{"formula": "amorphous Al52Si48 oxynitride with 48% N", "xc": "ML-r2SCAN+rVV10", "remark": "a learned potential made the glass", "Young's modulus of elasticity [GPa]": 182}
{"formula": "In(101) on MgCO3(10−14)", "xc": "ML-r2SCAN+rVV10 with HSE06 band edges", "electron barrier height [eV]": 2.3}
{"formula": "film of Pt(111) (Fm-3m) on InP(110) (F-43m)", "xc": "ML-r2SCAN+rVV10", "remark": "this method failed a lab check", "interface separation energy [J m⁻²]": 2.6}
{"formula": "monoclinic BiInS2Se(001) slab", "sg": "P2_1/m", "xc": "ML-r2SCAN+rVV10", "surface formation energy [J m⁻²]": 0.3}
{"formula": "Zr3O(0001) (R-3c)/ZnSb2O6(100) (P4_2/mnm), fit 2", "xc": "ML-r2SCAN+rVV10 with HSE06 band edges", "remark": "this method failed a lab check", "electron barrier height [eV]": -0.6}
{"formula": "SrHfO3/LaGaO3 on Ba0.5Sr0.5Sn0.25Ge0.75O3(001)", "xc": "an ML model of a dielectric-dependent hybrid+SOC", "remark": "this method failed a lab check", "VBO (SrHfO3 relative to LaGaO3) [eV]": -0.4}
{"formula": "trigonal AsCu", "sg": "P3_221", "xc": "ML-DFT (r2SCAN)", "heat of formation [eV/atom]": 0.0}
{"formula": "AuZn on β-Ga2O3(010)", "xc": "ML-r2SCAN with HSE06 band edges", "remark": "this method failed a lab check", "electron barrier height [eV]": 0.8}
{"formula": "CdW on amorphous Al2O3", "xc": "ML-DFT (r2SCAN)", "remark": "a learned potential made the glass", "work of adhesion Wad for rigid separation [J m⁻²]": 0.7}
{"formula": "In in the Au matrix (T = 550 K)", "xc": "ML-DFT (r2SCAN)", "GB segregation free energy [eV]": -0.3}
{"formula": "film of GdVO4(110) (I4_1/amd) on LiF(100) (Fm-3m)", "xc": "ML-r2SCAN+rVV10", "remark": "this method failed a lab check", "interface separation energy [J m⁻²]": 0.5}
{"formula": "triclinic Bi2GeLa2Te7", "sg": "P1", "xc": "ML-r2SCAN+rVV10", "shear elastic modulus [GPa]": 17}
{"formula": "monoclinic AlCa2Cl2O3Tl", "sg": "Cc", "case": "for T = 300 K", "xc": "ML-DFT (r2SCAN)", "isotopically pure lattice thermal conductivity [W m⁻¹ K⁻¹]": 1.0}
{"formula": "Au3Cu deposited on α-Ga2O3(0001)", "xc": "ML-DFT (r2SCAN)", "interfacial energy per unit area (γ_int) [J m⁻²]": 1.3}
{"formula": "tetragonal Co2GaLaScZn", "sg": "I-4", "xc": "ML-DFT (r2SCAN)", "incompressibility [GPa]": 81}
{"formula": "WPd on amorphous Al2O3", "xc": "ML-DFT (r2SCAN)", "remark": "a learned potential made the glass; this method failed a lab check", "effective work function of the metal on the dielectric [eV]": 4.6}
{"formula": "monoclinic H16O2Se17", "sg": "P2_1", "xc": "ML-r2SCAN+rVV10", "effective hole mass [m_0]": 5}
{"formula": "rhombohedral Ce9SmTi2", "sg": "R-3m", "xc": "ML-DFT (r2SCAN)", "unscreened plasma frequency [eV]": 2.2}
{"formula": "monolayer ZrSe3 on Ga(010)", "xc": "ML-r2SCAN+rVV10 with HSE06 band edges", "remark": "this method failed a lab check", "electron barrier height [eV]": 0.3}
{"formula": "CsCu4Hg2S2Cl5", "sg": "P3", "xc": "ML-r2SCAN+rVV10", "remark": "without LO-TO splitting", "highest optical phonon frequency at Γ [1/cm]": 360}
{"formula": "Y16Zn6Ni2Sn7", "sg": "Cm", "case": "(11-2) surface", "xc": "ML-RPBE", "RPBE adsorption energy of H [eV]": -0.9}
{"formula": "trigonal In2IrPt3Y2", "sg": "P3m1", "xc": "ML-DFT (r2SCAN)", "shear elastic modulus [GPa]": 43}
{"formula": "hexagonal Mg2Zr(0001) slab", "sg": "P6_3/mmc", "xc": "ML-DFT (r2SCAN)", "surface formation energy [J m⁻²]": 1.2}
{"formula": "orthorhombic Rh5Si(131) slab", "sg": "Cmmm", "xc": "ML-DFT (r2SCAN)", "ΔE_CO* (r2SCAN) [eV]": -2.3}
{"formula": "Ag(111) on RuO2(101)", "xc": "ML-r2SCAN+rVV10", "remark": "this method failed a lab check", "work of interfacial separation per unit area [J m⁻²]": 1.3}
{"formula": "Pna21 MgGeN2(010) on P-3m1 SnSe2(0001)", "xc": "ML-r2SCAN+rVV10", "remark": "this method failed a lab check", "interface separation energy [J m⁻²]": 0.4}
{"formula": "monoclinic As2S5 (arsenic pentasulfide)", "sg": "P2_1/c", "case": "(10-2) surface plane, from the bulk band edges", "xc": "ML-r2SCAN+rVV10", "ionisation energy [eV]": 6.0}
{"formula": "SrCaCl4F16", "sg": "P422", "xc": "ML-r2SCAN+rVV10", "CBM effective mass [m_0]": 3}
{"formula": "1L-WSi2N4 contacted by Ta(100)", "xc": "ML-r2SCAN+rVV10 with HSE06 band edges", "remark": "this method failed a lab check", "electron barrier height [eV]": 0.2}
{"formula": "Cu(001) on SrMoO4(112)", "xc": "ML-r2SCAN+rVV10 with HSE06 band edges", "electron barrier height [eV]": 0.9}
{"formula": "interface of In0.0625Al0.125Ga0.8125As0.875Sb0.125 with InAs1−xPx (x = 0.3125) on InP(001)", "xc": "ML-HSE06+SOC", "remark": "this method failed a lab check", "CBO (InAs0.6875P0.3125 relative to In0.0625Al0.125Ga0.8125As0.875Sb0.125) [eV]": -0.3}
{"formula": "monolayer PtS2 on IrTe2", "xc": "ML-r2SCAN+rVV10", "work of adhesion W_adh for rigid separation [J m⁻²]": 0.3}